# Properties predicted by machine learning for materials that may not exist (not first-principles results)

Compound & Space group & Theory & Unscreened Drude ħω_p [eV] \\
\hline
Nb$_2$Ni$_2$Ta & P4/mbm, tetragonal & ML-r²SCAN & 3.36 \\
CaCuLaPt & Amm2, orthorhombic & ML-r²SCAN & 3.76 \\
CuZn$_{13}$ & Fm-3c, cubic & ML-r²SCAN & 4.68 \\
PtRuY$_2$ & P4/mmm, tetragonal & ML-r²SCAN & 4.43 \\
Al$_3$IrRu$_2$Sn$_3$ & Pm, monoclinic & ML-r²SCAN & 3.64 \\
BaCa$_2$LaNi & P4/mmm, tetragonal & ML-r²SCAN & 2.53 \\
Pt$_2$SrY & Pmn2$_1$, orthorhombic & ML-r²SCAN & 3.46 \\
Pt4CuAg2 & R-3m & ML-r²SCAN & 6.94 \\
Y3Ga26SbPd12Rh8 & P4/mmm & ML-r²SCAN & 3.80 \\
CuMg$_3$PdPtY$_3$ & P-6, hexagonal & ML-r²SCAN & 3.69 \\
SrIrGaSn & R3m & ML-r²SCAN & 4.70 \\
Ba$_2$PtSr & Cmmm, orthorhombic & ML-r2SCAN+rVV10 & 2.09 \\
Ag$_6$In$_2$RbSe$_9$ & Cmc2$_1$, orthorhombic & ML-r2SCAN+rVV10 & 1.77 \\
Bi$_2$Cu$_2$GdO$_4$Te$_2$ & I4/mmm, tetragonal & ML-r2SCAN+rVV10 & 2.40 \\
GaIr$_5$Ni & P4/mmm, tetragonal & ML-r²SCAN & 4.98 \\
La$_2$PdRh & Pmc2$_1$, orthorhombic & ML-r²SCAN & 3.50 \\
Au$_2$Bi$_3$IrY$_3$ & P4/mmm, tetragonal & ML-r²SCAN & 3.26 \\
Fe$_4$Rh$_3$Y$_8$ & Cmm2, orthorhombic & ML-r²SCAN & 1.65 \\
Al$_6$LaY$_2$ & P4/mmm, tetragonal & ML-r²SCAN & 3.71 \\
Y5Mg2Ni2Pd & P4/mbm & ML-r²SCAN & 2.57 \\
InZr$_3$ & P4/mmm, tetragonal & ML-r2SCAN+rVV10 & 3.68 \\
Zr2RhAl3 & R-3m & ML-r²SCAN & 3.79 \\
AuGa$_2$Zn & P2$_1$/m, monoclinic & ML-r²SCAN & 6.59 \\
RhRu5Zn6 & P-6m2 & ML-r²SCAN & 4.97 \\
SrScZr2N4 & R3m & ML-r²SCAN & 4.00 \\
AlNi$_2$Si$_3$ & Cmmm, orthorhombic & ML-r²SCAN & 5.25 \\
Y6Sc5Ga & Cmmm & ML-r²SCAN & 1.82 \\
HoLaPdPt & Amm2, orthorhombic & ML-r²SCAN & 4.45 \\
Cu$_2$Pt$_2$Ti & C2/m, monoclinic & ML-r²SCAN & 4.53 \\
Al$_{12}$CaCu$_{36}$Sr$_3$ & C2/m, monoclinic & ML-r²SCAN & 4.40 \\
Au$_6$HfPd$_2$ & C2/m, monoclinic & ML-r²SCAN & 4.67 \\
Al$_3$Si$_2$Y & P6/mmm, hexagonal & ML-r²SCAN & 6.46 \\